Approximate values from a learned model.

- As3 Ge3 K2 Li1 Te7 (space group R3m): ML-r²SCAN hole mass 0.70 m_e
- B2 Cu1 Mn1 O6 (space group R-3): ML-r²SCAN+U hole mass 2.24 m_e
- C<sub>20</sub>H<sub>14</sub>F<sub>2</sub>N<sub>2</sub> (space group P2<sub>1</sub>/c): ML-r²SCAN+rVV10 hole mass 5.7 m_e
- Ba3 Ca1 Se4 (space group Cmmm): ML-r²SCAN+rVV10 hole mass 0.82 m_e
- B2 In1 Ni1 O6 (space group C2): ML-r²SCAN+U hole mass 2.39 m_e
- Ag3Sr2F7 (space group I4/mmm): ML-r²SCAN hole mass 5.8 m_e
- MgNpI6 (space group P-31m): ML-r²SCAN+rVV10 hole mass 2.42 m_e
- Cs2 S5 Tb2 Zn1 (space group Pnma): ML-r²SCAN+rVV10 hole mass 1.28 m_e
- Ga2 Mg1 S2 Te2 (space group R-3m): ML-r²SCAN+rVV10 hole mass 1.19 m_e
- Cl8 Co1 F4 La7 (space group P2<sub>1</sub>): ML-r²SCAN+rVV10 hole mass 4.5 m_e
- Cs1 P2 Sc1 Te6 (space group Fdd2): ML-r²SCAN+rVV10 hole mass 1.71 m_e
- Ba1 F7 Sb1 (space group P2<sub>1</sub>/m): ML-r²SCAN hole mass 7.4 m_e
- Mn3 Na6 O24 P6 Ti1 (space group C2/m): ML-r²SCAN+U hole mass 10.3 m_e
- Br5 I1 La2 (space group Pm): ML-r²SCAN+rVV10 hole mass 1.80 m_e
- Mn2 O16 P5 (space group P2<sub>1</sub>): ML-r²SCAN+U hole mass 12.2 m_e
- F5 Mg1 Sb1 (space group Pbcm): ML-r²SCAN hole mass 3.5 m_e